None of the values below was calculated or measured; each is a machine-learned estimate of what the named method would yield. Some random noise has been added.

For reference, the estimated r2SCAN+rVV10 interfacial work of separation (both surfaces relaxed, impurity retained by the one that binds it more strongly) for SnO2(100) (rutile structure) covered first with 14.0 atoms of Cl per square nanometre and then with Ni(111) (remark: this method failed a lab check: a work of adhesion's change between two substrates) is 0.7 J/m².
Method: estimated r2SCAN; property: work of separation after relaxation; structure: TiAl(101) in contact with Hf-ended orthorhombic perovskite-type SrHfO3(101) across an interface containing N at 6.0 atoms per nm² (remark: not checked against measurements); value: about 1.5 J/m2.
Estimated HSE06 predicts the pair binding energy for the nearest-neighbour configuration of the Ru-on-Si substitution and Mg at a site normally held by Si in SiC (P63mc) (remark: all defects neutral) to be 0.8 eV.
The estimated r2SCAN+rVV10 prediction for the work of adhesion (energy per area to part the interface into relaxed surfaces, leaving the impurity where the energy is lower) of the interface between Ag(111) and MoB(110) (α-MoB structure) containing S at 12.5 atoms per nm² (remark: this method has passed no lab check, and failed one on pairs that react) is 0.6 J/m².
Based on estimated HSE06, the binding energy (energy released when two neutral defects form a neutral pair) for Na at an interstitial site next to a single Nb atom replacing Si in SiGe is estimated at 1.5 eV.
Using estimated HSE06, we find that the defect-pair binding energy (all species neutral, positive for attraction) for a defect pair in β-Ga2O3 with Nb at an interstitial site next to Pd occupying one Ga site is about 3.8 eV.
This section concerns substitutional Se on the Ge site and Mg substituting for Si side by side in SiGe (F-43m), whose binding energy (separated minus paired, all defects neutral) in estimated HSE06 is about 2.5 eV.
Within the estimated r2SCAN approximation, the interfacial work of separation (both surfaces relaxed, impurity retained by the one that binds it more strongly) for the TiN(001)/α-MoB-type MoB(112) stack with S at 0.61 monolayer coverage between the layers (remark: not checked against measurements) takes the value 0.7 J/m2.
For Sn(100) bonded to rock salt-type VC(001) with 3.9e14 Al atoms per square centimetre in between (remark: not checked against measurements), the estimated r2SCAN relaxed separation work is 1.1 J/m2.
The value we adopt for the estimated r2SCAN segregation energy of interstitial Mn placed at the Cr3Ge-on-Ge(111) interface (remark: an idealized interface) is about -3.60 eV.
